Surrogate-model predictions

* gallium nitride (GaN) (P63mc), arsenic hopping between interstitial positions, wurtzite, +1 charge state: surrogate r²SCAN migration barrier 1.15 eV
* tungsten disulfide (WS2) (P63/mmc), calcium hopping between interstitial positions, bulk 2H, +2 charge state: ML-estimated r²SCAN migration barrier 1.35 eV